These calculated values have been blurred a little, so none is exact

With approximate HSE06 hybrid DFT, we obtain for Sn on Ga's site next to interstitial F in wurtzite GaN (P63mc) (remark: F_i can rearrange into a lower defect) a binding energy (positive if they attract) (Fermi level at the valence band's top) of -0.85 eV. With approximate HSE06 hybrid DFT, we obtain for a defect pair of Ge at the Zr position and Nb at the Zr position in monoclinic ZrO2 (P2_1/c) a transition level above valence band (-2/-3) of 5.05 eV. Calculations on a defect pair of La at the Hf position and Si at the Hf position in monoclinic HfO2 with approximate HSE06 hybrid DFT (remark: some electrons of La_Hf–Si_Hf(-3) may be the host's own; some electrons of Si_Hf(-2) may be the host's own) yield a binding energy (positive if they attract) (Fermi level at the conduction band's bottom) of 0.39 eV. Calculations on Al migration by the interstitial mechanism in Ga2O3 (C2/m) (β-phase, charge +3) with approximate r2SCAN meta-GGA yield a migration barrier (along [0 0 1]) of 1.07 eV. With approximate HSE06 hybrid DFT, we obtain for N on C's site next to S on C's site in 4H-SiC (P63mc) (remark: at or just beyond a band edge in HSE06) a transition level above valence band (0/-1) of 3.53 eV. Calculations on the Au–vacancy pair moving on the Ti sublattice in rocksalt TiN with approximate r2SCAN meta-GGA yield a migration barrier (in all three dimensions) of 3.32 eV. With approximate r2SCAN meta-GGA, we obtain for interstitial Ag diffusion in diamond-cubic C (q = +1) a migration barrier (in all three dimensions) of 3.86 eV. With approximate HSE06 hybrid DFT, we obtain for a defect pair of Ga at the Al position and a native N interstitial in 2H-AlN a transition level above valence band (+2/+1) of 0.76 eV. Calculations on a defect pair of Sc at the Hf position and Ti at the Hf position in ordered Hf0.5Zr0.5O2 (Pc) (an ordered alloy) with approximate HSE06 hybrid DFT yield a transition level below conduction band (0/-1) of 5.18 eV. With approximate HSE06 hybrid DFT, we obtain for a defect pair of C at the Si position and a Si vacancy in zincblende Si0.5Ge0.5 (an ordered alloy) (remark: C_Si–v_Si(-2) can rearrange into a lower defect; C_Si–v_Si can rearrange into a lower defect; C_Si(0) can rearrange into a lower defect) a binding energy (positive if they attract) (C_Si(0) + v_Si(-2) → C_Si–v_Si(-2)) of 0.39 eV. Calculations on interstitial Cr diffusion in orthorhombic YF3 (q = +3, unpaired electrons: 3) with approximate r2SCAN meta-GGA (remark: The lowest form's or the saddle's largest moves, in the smaller cell and then in HSE06, add up to over 0.8 Å, so HSE06's value is less sure) yield a migration barrier (along [0 1 0]) of 3.02 eV. Calculations on C on Si's site next to O on N's site in beta-Si3N4 (P63/m) with approximate HSE06 hybrid DFT yield a transition level above valence band (-1/-2) of 4.28 eV. With approximate HSE06 hybrid DFT, we obtain for a defect pair of C at the O position and Ge at the Al position in alpha-Al2O3 a binding energy (positive if they attract) (C_O(-2) + Ge_Al(+1) → C_O–Ge_Al(-1)) of 2.86 eV. With approximate HSE06 hybrid DFT, we obtain for a defect pair of Hf at the Si position and a native O interstitial in low quartz (SiO2) a transition level above valence band (-1/-2) of 4.1 eV. With approximate r2SCAN meta-GGA, we obtain for interstitial W diffusion in rhombohedral YOF (q = +6) (remark: r2SCAN's barrier changed by -1.82 eV from the smaller supercell to the larger, so it may not be converged in the cell's size; In r2SCAN another form that isn't compact lies up to 0.2 eV below the one that the barrier counts from; In r2SCAN the search met a form with two or more host atoms on other elements' sites, 4.0 eV under the path's top; The r2SCAN search in 96 sites also met a path whose top is at only about 1.3 eV; The lowest form's or the saddle's largest moves, in the smaller cell and then in HSE06, add up to over 0.8 Å, so HSE06's value is less sure) a migration barrier (within the (0 0 1) plane) of 1.74 eV. With approximate r2SCAN meta-GGA, we obtain for interstitial Ti diffusion in bixbyite Sc2O3 (q = +4) (remark: r2SCAN's barrier changed by -0.44 eV from the smaller supercell to the larger, so it may not be converged in the cell's size; In r2SCAN a form with the displaced host atom further from the guest, or the host further rearranged, lies up to 0.1 eV below the lowest compact form) a migration barrier (in all three dimensions) of 1.64 eV. Calculations on a defect pair of Al at the Ge position and F at the O position in α-quartz GeO2 with approximate HSE06 hybrid DFT yield a transition level above valence band (+1/0) of 0.68 eV. Calculations on a defect pair of Ti at the Mo position and a Mo vacancy in 2H-MoS2 with approximate HSE06 hybrid DFT yield a binding energy (positive if they attract) (Fermi level at mid-gap) of 0.95 eV. Calculations on a vacancy of O next to interstitial H in hexagonal La2O3 (P-3m1) with approximate HSE06 hybrid DFT yield a binding energy (positive if they attract) (v_O(+2) + H_i(+1) → v_O–H_i(+3)) of 0.27 eV. Calculations on a defect pair of Al at the Ga position and N at the O position in InGaZnO4 (P2/m) (an ordered alloy) with approximate HSE06 hybrid DFT yield a transition level above valence band (+2/0) of 1.3 eV. With approximate HSE06 hybrid DFT, we obtain for a defect pair of a substitutional Au dopant and a native Si interstitial in Si-I (remark: Au_Si–Si_i(+1) has rearranged away from the named sites) a transition level above valence band (+1/-1) of 0.58 eV. Calculations on a defect pair of S at the P position and Te at the P position in zincblende GaP (F-43m) with approximate HSE06 hybrid DFT (remark: the host may rearrange around S_P–Te_P(0)) yield a binding energy (positive if they attract) (between neutral defects) of 0.96 eV. Calculations on a defect pair of Cl at the O position and Cl at the O position in wurtzite ZnO with approximate HSE06 hybrid DFT yield a binding energy (positive if they attract) (Cl_O(+1) + Cl_O(+1) → Cl_O–Cl_O(+2)) of -0.31 eV. Calculations on C on N's site next to Si on B's site in h-BN (P63/mmc) with approximate HSE06 hybrid DFT (remark: C_N–Si_B(-2) may not be converged) yield a transition level below conduction band (0/-2) of 1.45 eV.